Estimated by a model fitted to DFT

Mo2N(001)/BeSe(110) stack by surrogate r2SCAN+rVV10 (remark: this method failed a lab check: work of separation) → separation work 1.16 J/m^2
TaO2(110)/Ti2Se(010) stack by surrogate r2SCAN+rVV10 → separation work 2.09 J/m^2
LiZn(100)/RbSmO2(0001) stack by surrogate r2SCAN+rVV10 (remark: this method failed a lab check: work of separation) → separation work 0.33 J/m^2
CaGa4O7(20-1)/CaPdF6(11-20) stack by surrogate r2SCAN+rVV10 → separation work 0.84 J/m^2
NbSi2(10-10)/AgGaTe2(101) stack by surrogate r2SCAN+rVV10 (remark: this method failed a lab check: work of separation) → separation work 1.66 J/m^2
CoAl(110)/ZrRh3(100) stack by surrogate r2SCAN+rVV10 → separation work 4.5 J/m^2
P4/mbm Ta3B2(110) on Pnma BaCu2Se2(001) by surrogate r2SCAN+rVV10 (remark: this method failed a lab check: work of separation) → separation work 3.16 J/m^2
P4/mbm Hf3Ge2(100) on P21/m Zn3Mo2O9(001) by surrogate r2SCAN+rVV10 (remark: this method failed a lab check: work of separation) → separation work 2.94 J/m^2
Mg(0001) on YTaO4(−111) (M′-fergusonite structure) by surrogate r2SCAN+rVV10 (remark: this method failed a lab check: a work of adhesion's change between two substrates) → ideal work of separation (W_sep) 0.71 J/m^2
Ba2PbO4(112)/LiI(111) stack by surrogate r2SCAN+rVV10 → separation work 0.89 J/m^2
NbO(110)/CaB2O4(001) stack by surrogate r2SCAN+rVV10 (remark: this method failed a lab check: work of separation) → separation work 1.19 J/m^2
Hf2N2S(01-11)/HgCdO2(100) stack by surrogate r2SCAN+rVV10 → separation work 1.15 J/m^2
SrO(100)/SrSnO3(101) stack by surrogate r2SCAN+rVV10 → separation work 1.22 J/m^2
I4/mmm In(110) on P42/mnm MoO2(101) by surrogate r2SCAN+rVV10 → separation work 1.25 J/m^2
Fm-3m PtIn2(111) on P63/mmc PdTe(10-11) by surrogate r2SCAN+rVV10 → separation work 1.48 J/m^2
Rh(001)/NiSi2(111) (fluorite type) by surrogate r2SCAN+rVV10 (remark: this method has passed no lab check, and failed one on pairs that react) → ideal work of separation (W_sep) 4.68 J/m^2
PdCoO2(01-15)/Sc2Te3(001) stack by surrogate r2SCAN+rVV10 (remark: this method failed a lab check: work of separation) → separation work 1.49 J/m^2
cubic TaN(100)/FePt(100) stack by surrogate r2SCAN+rVV10 → separation work 3.17 J/m^2
Pnma Ni3B(010) on P-6m2 WC(11-20) by surrogate r2SCAN+rVV10 → separation work 5.03 J/m^2
Re(10-10)/Nb21S8(110) stack by surrogate r2SCAN+rVV10 → separation work 4.57 J/m^2
Pnnm Zr2Se(010) on P63/mmc Er(10-11) by surrogate r2SCAN+rVV10 → separation work 2.68 J/m^2
P6/mmm NbB2(10-11) on Cmcm LaRh(010) by surrogate r2SCAN+rVV10 → separation work 2.39 J/m^2
YPt3(100)/HoRh(110) stack by surrogate r2SCAN+rVV10 → separation work 3.81 J/m^2
YGa2(0001)/W2C(101) stack by surrogate r2SCAN+rVV10 → separation work 3.53 J/m^2